- amorphous Zn0.6Ti0.4O1.4 on In2AsP: ML-r2SCAN with hybrid band edges (remark: a learned potential made the glass; this method failed a lab check) conduction band offset (Zn0.6Ti0.4O1.4 minus In2AsP) 2.0 eV
- AgP15 (P-1), carbon-for-phosphorus substitution: ML-HSE06 hybrid DFT (remark: further charges may be stable) (0/−) defect level above the top of the valence band 0.5 eV
- melt-quenched amorphous As0.26S0.74: ML-r2SCAN+rVV10 (remark: a learned potential made the glass) mass density (ρ) 2.7 g/cm³
- S4MgRh5 (P4/mmm): ML-r2SCAN meta-GGA free-carrier plasma frequency 3.9 eV
- I4/mcm Hf2Ge(211) on P63/mmc SrIn2P2(0001): ML-r2SCAN+rVV10 with HSE06 band edges (remark: this method failed a lab check) electron barrier height 0.9 eV
- (210) SrCoCd surface (Pnma): ML-r2SCAN meta-GGA E_ads(O) from r2SCAN -1.5 eV
- WNiCl5 in bilayer form: ML-r2SCAN+rVV10 (remark: this method failed a lab check) work of separation W_sep 0.22 J/m^2
- Nd31AsP30 (R-3): ML-HSE06 hybrid DFT (remark: 4f levels left out) predicted electronic band gap 0.0 eV
- (041) LaIn2Ni surface (Cmcm): ML-r2SCAN meta-GGA surface energy 1.0 J/m^2
- SrLiTa2AgS7 (Ama2): ML-HSE06 hybrid DFT electronic dielectric constant 5.9
- melt-quenched amorphous Ge0.36As0.33Te0.31: ML-r2SCAN+rVV10 (remark: a learned potential made the glass) mass density (ρ) 5.2 g/cm³
- melt-quenched amorphous Al0.44Sc0.33Hf0.18B0.05O1.59: ML-r2SCAN with HSE06's shift (remark: a learned potential made the glass; this method failed a lab check) predicted band gap energy by the Tauc method 5.7 eV
- Zn2ZrGeN4 (Pc), aluminum-for-zinc substitution, under the most favorable growth conditions for the defect: ML-r2SCAN with HSE06 band edges (remark: further charges may be stable) E_form (EF at midgap) 0.1 eV
- Ga2AsP(001)/NbRh interface: ML-r2SCAN meta-GGA γ_int 0.5 J/m^2
- La4V6Ge3S21 (C2/m): ML-r2SCAN+rVV10 electron band mass 6 mₑ
- P41212 TeO2(101) on Fm-3m PrH2(110): ML-r2SCAN+rVV10 (remark: this method failed a lab check) W_sep 2.6 J/m^2
- Ca21Y3Co8As4O44 (R3), T = 300 K: ML-r2SCAN+U isotopically pure lattice thermal conductivity 2.3 W/mK
- (01-15) Sc2MoN2 surface (R-3m): ML-r2SCAN+rVV10 electron work function 3.2 eV
- Sc(SeO3)Cl (Pnma): ML-r2SCAN+rVV10 formation energy per atom -2.2 eV atom⁻¹
- RbYS4 (P-1): ML-r2SCAN meta-GGA electron band mass 0.7 mₑ
- Mg2HgBaTe4 (C2): ML-r2SCAN meta-GGA high-frequency dielectric constant ε∞ (r2SCAN) 6.6
- MgHg3S4 (I-42m), magnesium vacancy, under the most favorable growth conditions for the defect: ML-r2SCAN with HSE06 band edges (remark: further charges may be stable) E_form (EF at midgap) 1.5 eV
- Pd8Cu6Sb5 (I-4): ML-r2SCAN meta-GGA predicted electronic band gap 0.0 eV
- Bi(0001) deposited on Ta2O5(110): ML-r2SCAN+rVV10 with HSE06 band edges electron barrier height 2.1 eV
- La3BeInS7 (P63), (11-22) surface: ML-r2SCAN+rVV10 surface energy 0.8 J/m^2
- C44H32O2P2 (C2): ML-HSE06 hybrid DFT predicted electronic band gap 3.4 eV
- MgBeSe2 (I-42d), Cr on Mg's site: ML-r2SCAN with HSE06 band edges (remark: further charges may be stable) (+/0) defect level above the top of the valence band 1.0 eV
- tellurium (Fm-3m), rhodium dissolved at low concentration: ML-r2SCAN meta-GGA ΔH_sol (elemental solute reference) -1.0 eV
- (10-11) Sr3(YO3)2 surface (R-3c): ML-r2SCAN meta-GGA surface energy 1.1 J/m^2
- BaGeV2O8 (C2/m): ML-r2SCAN meta-GGA electronic dielectric constant 3.5
- Y3Se4 (I-43d), Y_Se + Se_Y antisite pair, charge: 0: ML-r2SCAN+rVV10 site-exchange energy for two neighboring atoms 6.0 eV
- Hf3IrGe2 (Pnma): ML-HSE06 hybrid DFT predicted electronic band gap 0.0 eV